# Learned estimates of DFT results for materials that may not exist (not first-principles results)

- SrO(100) [Fm-3m] on a Cs2ZrCl6(110) [Fm-3m] substrate: ML-r²SCAN+rVV10 (remark: this method failed a lab check) work of separation 0.22 J m-2
- NaBr(110) [Fm-3m] on a BiTaO4(010) [Pnna] substrate: ML-r²SCAN+rVV10 (remark: this method failed a lab check) work of separation 0.51 J m-2
- Rb2S(110) [Fm-3m] on a Mo3Te4(11-20) [R-3] substrate: ML-r²SCAN+rVV10 (remark: this method failed a lab check) work of separation 0.61 J m-2
- I41/a CaMoO4(101) on P42/mnm TiO2(100): ML-r²SCAN+rVV10 (remark: this method failed a lab check) work of separation 0.65 J m-2